At the ML-r2SCAN+SOC level, Li3Y3(BO3)4 in P63mc shows a r2SCAN gap with the coupling of 4.71 eV.
According to ML-r²SCAN, Ca2AsH in P4/nmm has a highest longitudinal phonon frequency at gamma of 1032 cm-1.
According to ML-r²SCAN, CrNi7 in Fm-3m has a Poisson ratio of 0.291.
According to ML-r²SCAN, KHC3O2 in P21/c has a mean longitudinal polar phonon of 33.0 meV.
According to ML-r²SCAN, V4NbNi5Sn5 in R3m has a rms Fermi velocity of 1.52 ×10⁵ m/s.
At the ML-r²SCAN level, TlBa2NbO6 in Fm-3m shows a Young's modulus of 176 GPa.
According to ML-r2SCAN+rVV10 shifted to the HSE06 gap, RuAs2O6F2 in P-3m1 has a birefringence at long wavelengths of 0.219.
According to ML-r2SCAN+rVV10, SrCaIrZn in R3m has a states at Fermi level of 0.71 per eV per atom.